Machine-learning estimates for real and hypothetical materials (not calculations).

ML-r²SCAN+rVV10 predicts that I4/mmm Pt2Si(101) on P63/mmc Mg(10-10) has a contact potential of 1.38 eV.
ML-r2SCAN predicts that F6SbSc (R-3) has an electron mass (in the ab plane) of 1.90 m_e.
ML-r2SCAN gives SrZn2GaGe (strontium zinc gallium germanide) (I4mm) a hydrostatic bulk modulus of 63 GPa.
ML-r²SCAN+rVV10 gives amorphous Ga21Ag19Te60 (remark: a learned potential made the glass) a mean coordination of 3.8.
ML-r²SCAN+rVV10 gives Cr3GeSe2Y6 (C2/m) a highest plasma frequency of 1.84 eV.
ML-r2SCAN predicts that Ti2PtSi2 (C2/m) has an absorption of a small sphere in water (400 to 700 nm) of 14.1 μm²/μm³.
ML-r2SCAN gives DyNi2I2Hf (I4/mmm) an interband ε2 (0.75 eV) of 7.2.
ML-r2SCAN predicts that Fr8Ga11Pt intermetallic (R-3c) has a distance to the next conduction band of 0.09 eV.